Machine-learning estimates, not calculations

Formula	Theory	Remark	Work of separation (WoS) [J m-2]
Fm-3m Pt(110) on P63/mmc Pt2B(0001)	ML-r2SCAN+rVV10	-	3.69
NiSi (001)/Bi4Se3 (0001)	ML-r2SCAN+rVV10	-	0.87
HfTe3 (001)/Mn5Ge3 (10-10)	ML-r2SCAN+rVV10	-	0.97
P6322 Ni3N(11-21) on Fm-3m PbTe(111)	ML-r2SCAN+rVV10	this method failed a lab check: work of separation	1.34
ZrS3 (001)/Rb2PbCl6 (110)	ML-r2SCAN+rVV10	-	0.19
FePt (100)/SrNbO3 (010)	ML-r2SCAN+rVV10	-	3.48
AlN (10-10)/BaBr2 (001)	ML-r2SCAN+rVV10	-	0.68
Fm-3m ZrB12(110) on Pmmn TaNi3(010)	ML-r2SCAN+rVV10	-	4.97
Pm-3m YbHg(110) on R32 Ni3S2(10-11)	ML-r2SCAN+rVV10	-	1.97
I41/a BaWO4(101) on I41/amd ThSiO4(110)	ML-r2SCAN+rVV10	-	0.96
Ti5Se4 (100)/Au (110)	ML-r2SCAN+rVV10	-	1.3
P42/ncm AuI(001) on P4/nmm TmOI(001)	ML-r2SCAN+rVV10	-	0.19